ML-r²SCAN predicts that La5SnSi2 [I4/mcm] has a predicted band gap of 0.00 eV.
ML-r2SCAN+rVV10 predicts that RbThBi [P4/nmm] has an energy of formation of -0.51 eV per atom.
ML-r2SCAN+rVV10 gives Mg4Te3S [P21/m] (at T = 300 K) an isotopically pure lattice thermal conductivity of 3.4 W/(m K).
ML-HSE gives Pd(O2)F [C2221] a predicted band gap of 0.22 eV.
ML-r2SCAN+rVV10 gives a Ti2CCl2 contact to 1L-MoSSe (S side down) a unrelaxed work of separation of 0.30 J/m².
ML-r²SCAN gives a largely disordered BeLu/a-HfO2 stack (remark: a learned potential made the glass; this method failed a lab check) an effective work function of 3.39 eV.
ML-HSE predicts that W2Te2SeS [P21] has a predicted band gap of 0.86 eV.
ML-r²SCAN predicts that amorphous Fe-B-Zr (40 at.% B and 18 at.% Zr, balance Fe) (remark: a learned potential made the glass; the modulus is about 15% above a fully relaxed glass's) has a Young's modulus of 189 GPa.
ML-r²SCAN predicts that amorphous As75Sc15La10 oxide (remark: a learned potential made the glass) has a formation energy of -2.25 eV/atom.
ML-r²SCAN gives FeCo4Ni2CuB4 [Pm] an energy of formation of -0.19 eV per atom.
ML-r²SCAN predicts that the TiNi/Ge(110) contact has an interface energy of 0.15 J/m².
ML-r²SCAN predicts that the (01-11) Li3GdP2 surface [P-3m1] has a surface energy of 0.74 J/m².
ML-r²SCAN predicts that NiCaSn4 [I4/mcm] has an energy of formation of -0.25 eV per atom.
ML-r2SCAN+rVV10 with HSE06 band edges predicts that a TaN(10-10) (P-6m2)/CaAl4O7(110) stack, lattice match 2 (remark: this method failed a lab check) has an electron barrier of 2.44 eV.
ML-r2SCAN+rVV10 gives the (20-1) K2U2SnSe6 surface [C2/m] a surface energy of 0.33 J/m².
ML-r²SCAN predicts that the (110) CrMnIr2 surface [P42/mmc] has a surface energy of 2.63 J/m².